| crystal | symmetry | system | method | remark | result |
|---|---|---|---|---|---|
| Co1 Cu2 O5 Si1 | C2/m | 300 K | ML-r²SCAN | - | isotope-pure lattice thermal conductivity (LTC) 3.5 W/m·K |
| Au5 Sb1 Zn1 | P4/mmm | - | ML-r²SCAN | - | G-modulus 17.6 GPa |
| SiSe₂ (silicon diselenide) | P2₁/c | As_Se | ML-HSE06 | further charges may be stable | (−/0) thermodynamic transition level above the valence band edge 1.71 eV |
| P1 Sn1 Zn2 | I4̄2d | - | ML-r²SCAN | - | Drude plasma frequency 4.22 eV |
| Ti7Ta8WC16 | P-1 | (-121) surface | ML-r²SCAN | - | work function φ 3.65 eV |
| Ca1 Pt1 Si1 | Pnma | - | ML-r²SCAN | - | electrical resistivity at 300 K 29.7 μΩ·cm |
| Cd1 F6 Sn1 | R3̄ | In_Sn | ML-DD-RSH-CAM | further charges may be stable | (0/+) thermodynamic transition level above the valence band edge 2.96 eV |
| bcc niobium | - | tellurium dissolved at low concentration | ML-r²SCAN | - | heat of solution ΔH_sol from the pure element -0.65 eV |
| P21/c La2Si2O7(011) on Pm-3m BaSnO3(100) | - | - | ML-r2SCAN+rVV10 with HSE06 band edges | - | ΔEv (La₂Si₂O₇ relative to BaSnO₃) -0.20 eV |
| Au1 In2 S1 | R3̄m | - | ML-r²SCAN | - | formation energy per atom -0.40 eV atom⁻¹ |
| CaCO3 | C2 | La on Ca's site, in the growth that favours it most | ML-r2SCAN with HSE06 band edges | further charges may be stable | formation energy ΔEf with the Fermi level at the center of the bandgap 0.47 eV |
| aluminogermanate sodalite Li₄Al₃Ge₃O₁₂I | - | 300 K | ML-r²SCAN | - | isotope-pure lattice thermal conductivity (LTC) 6.0 W/m·K |
| film of Cr(110) on BaF₂(110) (fluorite structure) | - | - | ML-r2SCAN+rVV10 | this method failed a lab check | W_sep 0.60 J m-2 |
| B2 Cu3 Si3 | P1 | - | ML-r²SCAN | - | average linear thermal expansivity at T = 300 K 9.5 ×10⁻⁶ K⁻¹ |
| Hf3 N4 Pt3 Rh1 Sc9 | R3̄c | V_N⁰, N-rich growth conditions | ML-r²SCAN | - | defect formation enthalpy ΔHf 4.70 eV |
| Eu1 Pd3 | Pm3̄m | - | ML-r²SCAN | - | predicted E_gap 0.00 eV |
| β-Ga2O3/β-Al1.25Ga0.75O3 on β-Al1.5In0.5O3(010) | - | - | an ML model of a dielectric-dependent hybrid + SOC | this method failed a lab check | ΔEv (β-Ga₂O₃ relative to β-Al₁.₂₅Ga₀.₇₅O₃) 0.07 eV |
| Nb3 Nd3 Pt8 | C2/m | (111) slab | ML-r²SCAN | - | work function φ 3.58 eV |
| Ti₂AlN on H-terminated diamond(110) | - | - | ML-r2SCAN with HSE06 band edges | this method failed a lab check | n-type Schottky barrier 4.91 eV |
| monolayer α-In2Se3 (octahedral In down) on Sb(0001) | - | - | ML-r2SCAN+rVV10 with HSE06 band edges | this method failed a lab check | n-type Schottky barrier -0.39 eV |
| Fm-3m SrTe(100) on P63/mmc PtSb(10-10) | - | - | ML-r2SCAN+rVV10 | this method failed a lab check | W_sep 0.50 J m-2 |
| BaBi2V2O9 | I4/mmm | - | ML-HSE06 | - | optical permittivity ε_opt 4.89 |
| ordered AlSb₀.₁₂₅P₀.₈₇₅ | F4̄3m | P–Sb exchange defect, charge: 0 | ML-r2SCAN+rVV10 | - | E_f (close antisite pair) -0.38 eV |
| Au3 Nb12 Ru1 | Pmmm | - | ML-r²SCAN | - | formation energy per atom -0.16 eV atom⁻¹ |
| La₂Ni₃ on Si(111), with segregated Sn | - | - | ML-r²SCAN | - | areal energy density of the interface -1.22 J m-2 |
| Ca3 Cs4 P4 Sr1 | Cc | - | ML-HSE06 | - | formation energy per atom -0.84 eV atom⁻¹ |
| Cu5 Ni4 | P3̄m1 | - | ML-r2SCAN+rVV10, from the Fermi surface | - | average Drude plasma frequency 5.54 eV |
| Be1 P4 Si2 Zn1 | I4̄ | Li_Zn | ML-r2SCAN with HSE06 band edges | further charges may be stable | (−/0) thermodynamic transition level above the valence band edge 0.06 eV |
| Ba2 Bi2 Mg1 | Cmc2₁ | Pb_Bi, at the defect's most favorable μ limit | ML-r2SCAN+rVV10 with HSE06 band edges | further charges may be stable | formation energy ΔEf with the Fermi level at the center of the bandgap 0.52 eV |
| Ni3 O8 Sb2 | Cm | - | ML-r2SCAN+U+rVV10 | - | G-modulus 58 GPa |
| Ti₀.₃₅Ba₀.₂₈Nb₀.₂₂Ta₀.₁₅O₁.₉₀₅ glass | - | - | ML-r2SCAN+rVV10 | a learned potential made the glass | mass density (ρ) 5.17 g/cm^3 |
| bilayer MoSTe | - | - | ML-r2SCAN+rVV10 | this method failed a lab check | work of separation W_sep 0.346 J m-2 |